junction between Ga0.25Al0.75Sb and InSb0.875As0.125, coherently strained to (001)-oriented GaSb
functional: ML-HSE06 + spin-orbit coupling
remark: this method failed a lab check
conduction band offset ΔEc (positive if lower in the first layer): -0.81 eV

Si0.6875Ge0.1875Sn0.125/Si on Si0.75Ge0.25(110)
functional: ML-HSE06 + spin-orbit coupling
remark: this method failed a lab check
conduction band offset ΔEc (positive if lower in the first layer): 0.04 eV

junction between Ga0.3125In0.6875P and Hg0.1875Zn0.6875Mg0.125Se, coherently strained to (001)-oriented In0.3125Ga0.6875As
functional: ML-HSE06 + spin-orbit coupling
remark: this method failed a lab check
conduction band offset ΔEc (positive if lower in the first layer): -0.15 eV

In0.8125Ga0.1875As/Cd0.375Mg0.625S0.1875Se0.8125 on GaSb(001)
functional: ML-HSE06 + spin-orbit coupling
remark: this method failed a lab check
conduction band offset ΔEc (positive if lower in the first layer): 0.91 eV

junction between CdSe and Hg0.1875Zn0.8125Se0.0625Te0.9375, coherently strained to (110)-oriented Zn0.5Mg0.5Te
functional: ML-HSE06 + spin-orbit coupling
remark: this method failed a lab check
conduction band offset ΔEc (positive if lower in the first layer): 0.78 eV

In0.6875Ga0.3125As0.4375Sb0.5625/CdSe0.1875Te0.8125 on CdTe(001)
functional: ML-HSE06 + spin-orbit coupling
remark: this method failed a lab check
conduction band offset ΔEc (positive if lower in the first layer): 0.65 eV

junction between In0.1875Al0.8125As0.125Sb0.875 and In0.75Ga0.25As0.875P0.125, coherently strained to (001)-oriented InAs
functional: ML-HSE06 + spin-orbit coupling
remark: this method failed a lab check
conduction band offset ΔEc (positive if lower in the first layer): -1.31 eV

In0.0625Al0.625Ga0.3125Sb/Al0.0625Ga0.9375Sb on AlAs0.3125Sb0.6875(001)
functional: ML-HSE06 + spin-orbit coupling
remark: this method failed a lab check
conduction band offset ΔEc (positive if lower in the first layer): -0.19 eV

Si0.90625Sn0.09375/Si0.3125Ge0.6875 on Ge(001)
functional: ML-HSE06 + spin-orbit coupling
remark: this method failed a lab check
conduction band offset ΔEc (positive if lower in the first layer): 0.42 eV

junction between MgS and Zn0.4375Cd0.1875Mg0.375S, coherently strained to (001)-oriented AlAs0.875Sb0.125
functional: ML-HSE06 + spin-orbit coupling
remark: this method failed a lab check
conduction band offset ΔEc (positive if lower in the first layer): -0.57 eV

junction between Cd0.8125Mg0.1875S0.375Se0.625 and Al0.5Ga0.5As0.375Sb0.625, coherently strained to (110)-oriented ZnTe
functional: ML-HSE06 + spin-orbit coupling
remark: this method failed a lab check
conduction band offset ΔEc (positive if lower in the first layer): 0.70 eV

junction between GaSb and Al0.625In0.375Sb, coherently strained to (001)-oriented GaSb
functional: ML-HSE06 + spin-orbit coupling
remark: this method failed a lab check
conduction band offset ΔEc (positive if lower in the first layer): 0.43 eV

AlAs/Zn0.75Mg0.25S on Zn0.5625Mg0.4375S(001)
functional: ML-HSE06 + spin-orbit coupling
remark: this method failed a lab check
conduction band offset ΔEc (positive if lower in the first layer): 0.22 eV

junction between Cd0.5625Zn0.4375Se and InP0.0625As0.9375, coherently strained to (001)-oriented InP
functional: ML-HSE06 + spin-orbit coupling
remark: this method failed a lab check
conduction band offset ΔEc (positive if lower in the first layer): -0.37 eV

junction between Ga0.25Al0.75As and Al0.375Ga0.625As0.9375Sb0.0625, coherently strained to (001)-oriented GaAs
functional: ML-HSE06 + spin-orbit coupling
remark: this method failed a lab check
conduction band offset ΔEc (positive if lower in the first layer): 0.06 eV

In0.25Ga0.75As/In0.4375Ga0.5625P on GaAs0.5P0.5(001)
functional: ML-HSE06 + spin-orbit coupling
remark: this method failed a lab check
conduction band offset ΔEc (positive if lower in the first layer): 0.41 eV